Output of a DFT surrogate (not simulated directly).

According to ML-r²SCAN, monoclinic RhV2Se4 (C2/m) has a vibrational free energy (50 K) of 31.2 meV/atom.

According to ML-r²SCAN, Lu7GaO12 (C2/c) has a vibrational free energy (50 K) of 59.3 meV/atom.

According to ML-r²SCAN, tetragonal ordered Ag3Ta0.5Nb0.5S4 (P-4m2) has a vibrational free energy (50 K) of 32.4 meV/atom.

At the ML-r²SCAN level, orthorhombic AuPt2S4 (Imm2) shows a vibrational free energy (50 K) of 40.8 meV/atom.